formula & space group & method & color coordinate L* \\
\hline
La$_3$Au$_2$In & P4/mmm & ML-r²SCAN & 82.2 \\
Gd2Zr3In5Fe10 & Pmma & ML-r²SCAN & 76.9 \\
Rh5Pd2GeB2 & P4/mbm & ML-r²SCAN & 79.7 \\
In4Ga4Ni2Ir & Fm-3m & ML-r²SCAN & 81.8 \\
Cu15Ga & P-6m2 & ML-r²SCAN & 87.3 \\
LaPdAu$_4$ & P-3 & ML-r²SCAN & 77.4 \\
TiMnV8Ru10 & C2/m & ML-r²SCAN & 82.8 \\
ordered ScAl$_{0.2}$Ga$_{0.8}$ & P4/mmm & ML-r²SCAN & 81.4 \\
TaNb2C2 & R-3m & ML-r²SCAN & 77.7 \\
Cr2SnP & Imm2 & ML-r²SCAN & 75.2 \\
Ca$_3$RhZn$_3$Ge$_2$ & P-62m & ML-r²SCAN & 77.6 \\
Y$_2$RuRh$_9$ & P4/mmm & ML-r²SCAN & 86.7 \\
TiRhP & P-62m & ML-r²SCAN & 76.6 \\
YNiAs & P-6m2 & ML-r²SCAN & 70.6 \\
Y7Hf3GaCo6Rh3 & F-43m & ML-r²SCAN & 78.5 \\
Zr$_3$RuGaAgZn$_3$ & P-6 & ML-r²SCAN & 80.4 \\
ordered Sc$_2$SbSe$_{0.75}$S$_{0.25}$ & R-3m & ML-r²SCAN & 66.2 \\
La$_{10}$Y$_2$MgRh$_6$ & P4/nmm & ML-r²SCAN & 76.4 \\
Pt4ZnCr3 & Pm & ML-r²SCAN & 80.9 \\
TaFe2Be & Fm-3m & ML-r²SCAN & 76.1 \\
KNa$_3$La$_3$Bi$_4$Pt & R-3 & ML-r²SCAN & 68.4 \\
Sc4PtCu2Zn & R-3m & ML-r²SCAN & 71.1 \\
Si$_8$Sb$_8$MoRh$_7$ & R-3m & ML-r2SCAN+rVV10 & 75.6 \\
BaSr$_3$Ag$_3$PtF & Amm2 & ML-r2SCAN+rVV10 & 72.7 \\
V$_3$Cu$_{25}$Sn$_{10}$Ir$_2$ & Cmmm & ML-r²SCAN & 81.6 \\
Pt$_3$Au$_4$ & R3 & ML-r²SCAN & 83.5 \\
Pd$_2$IrS$_6$ & C2/m & ML-r2SCAN+rVV10 & 72.5 \\
Y4BBr2Cl3 & C2/m & ML-r²SCAN & 55.1 \\
La$_9$Hf$_4$Ag$_2$Pd$_{15}$Au$_{24}$ & P2 & ML-r²SCAN & 75.5 \\
Ag$_2$Bi$_8$Sb & C2/m & ML-r²SCAN & 89.2 \\
Zr$_2$LaZn$_9$ & R-3m & ML-r²SCAN & 77.0 \\
Ta$_6$NiRu$_5$ & Immm & ML-r²SCAN & 77.9 \\